ML estimates for known or invented materials (not simulated directly).

| crystal | method | unrelaxed work of separation [J/m²] |
|---|---|---|
| Pt3Sn(111) contact to single-layer SnSe2 | ML-r²SCAN+rVV10 | 1.50 |
| Ti(11-20) contact to single-layer PtSe2 | ML-r²SCAN+rVV10 | 5.71 |
| HfN(100) contact to single-layer WSe2 | ML-r²SCAN+rVV10 | 1.15 |
| AuAl2(111) contact to single-layer PdSe2 | ML-r²SCAN+rVV10 | 2.08 |
| Ti2CCl2 contact to single-layer WSSe (Se side down) | ML-r²SCAN+rVV10 | 0.29 |
| Rh(111) contact to single-layer WS2 | ML-r²SCAN+rVV10 | 1.45 |
| monolayer PtS2 on TiC(100) | ML-r²SCAN+rVV10 | 0.69 |
| monolayer SnS2 on VTe2 | ML-r²SCAN+rVV10 | 0.26 |
| Mo(111) contact to single-layer SnSe2 | ML-r²SCAN+rVV10 | 6.47 |
| HfSiS contact to single-layer HfS2 | ML-r²SCAN+rVV10 | 0.26 |
| monolayer Bi2Se3 on Sb(01-12) | ML-r²SCAN+rVV10 | 0.34 |
| Ta(110) contact to single-layer SnS | ML-r²SCAN+rVV10 | 4.64 |
| Fe(110) contact to single-layer Sb2Te3 | ML-r²SCAN+rVV10 | 2.26 |
| W(110) contact to single-layer PtTe2 | ML-r²SCAN+rVV10 | 1.98 |
| Cu(100) contact to single-layer HfS2 | ML-r²SCAN+rVV10 | 1.08 |
| Ag(100) contact to single-layer GaSe | ML-r²SCAN+rVV10 | 0.52 |
| Cu(110) contact to single-layer GeSe | ML-r²SCAN+rVV10 | 1.83 |
| Hf(0001) contact to single-layer PtS2 | ML-r²SCAN+rVV10 | 4.92 |
| V(110) contact to single-layer GaS | ML-r²SCAN+rVV10 | 4.53 |
| Au(110) contact to single-layer WSi2N4 | ML-r²SCAN+rVV10 | 0.51 |
| Au(111) contact to single-layer PdS2 | ML-r²SCAN+rVV10 | 0.69 |
| monolayer PdSe2 on TiN(100) | ML-r²SCAN+rVV10 | 1.42 |
| Sb(01-12) contact to single-layer PtSe2 | ML-r²SCAN+rVV10 | 0.39 |
| TaN(100) contact to single-layer MoSSe (Se side down) | ML-r²SCAN+rVV10 | 1.24 |